an ML model of a dielectric-dependent hybrid + spin-orbit coupling predicts that β-Al0.75Ga1.25O3/β-AlGaO3 on β-AlIn0.25Ga0.75O3(−201) (remark: this method failed a lab check) has an electron barrier from the first layer into the second of 0.26 eV. ML-r2SCAN with HSE06's shift gives non-crystalline germanium-antimony-selenium (48 at.% Ge, 21 at.% Sb and 31 at.% Se) (remark: a learned potential made the glass; this method failed a lab check) a predicted Tauc gap of 0.42 eV. ML-r2SCAN+rVV10 gives orthorhombic KSmCdSe$_{3}$ [Cmcm] an electron effective mass of 0.49 electron masses. ML-r2SCAN predicts that trigonal Hf$_{36}$BSi$_{18}$P$_{17}$ [P$\bar{3}$m1] has a formation energy of -1.02 eV per atom. ML-r2SCAN+rVV10 with HSE06 band edges gives Fm-3m CaF2(111) on F-43m InP(100) a valence offset (film less substrate) of -5.34 eV. ML-r2SCAN predicts that Sc3Ga9W3O26 [P-31c] has a formation energy of -2.39 eV per atom. ML-r2SCAN predicts that Zr and Fe on each other's sites in Zr6FeSi2 [P-62m] (charge: 0) has an energy to exchange two nearby atoms of 1.82 eV. ML-PBEsol predicts that the rhombohedral Zr$_{2}$Ge$_{3}$(01$\bar{1}$8) surface [R$\bar{3}$m] has a surface energy of 1.20 J/m². ML-HSE06 gives triclinic CdAlCl$_{4}$ [P$\bar{1}$] an electronic permittivity of 2.96. ML-r2SCAN gives Sc4Ti2CuMo6Pt3 [F-43m] a phonon-limited resistivity at 300 K of 57 μΩ cm. ML-r2SCAN+rVV10 gives tetragonal KBaSbO$_{4}$ [P4/nmm] (at 300 K) an isotopically pure lattice thermal conductivity of 3.9 W/(m K). ML-r2SCAN predicts that the trigonal BaLaZn$_{2}$Ir$_{2}$Rh$_{2}$(11$\bar{2}$0) surface [P3m1] has a work function of 3.44 eV. ML-r2SCAN+rVV10 gives the tetragonal Cd$_{4}$MnTe$_{5}$(100) surface [I$\bar{4}$] a surface energy of 0.46 J/m². ML-r2SCAN+rVV10 with HSE06 band edges predicts that a lithium interstitial defect in tetragonal Hg$_{4}$BeSe$_{5}$ [I$\bar{4}$] (in the growth that favours it most) (remark: further charges may be stable) has a formation energy with Fermi level in mid gap of -0.04 eV. ML-HSE06 + spin-orbit coupling gives the In$_{0.75}$Al$_{0.25}$As$_{0.875}$Sb$_{0.125}$–In$_{0.5625}$Al$_{0.4375}$As$_{0.75}$Sb$_{0.25}$ heterointerface on InAs(001) (remark: this method failed a lab check) an electron barrier from the first layer into the second of 0.30 eV. ML-r2SCAN gives hexagonal Hf$_{16}$Zn$_{3}$C$_{3}$N$_{2}$Cl$_{6}$ [P6$_{3}$/mmc] a phonon-limited resistivity at 300 K of 97 μΩ cm.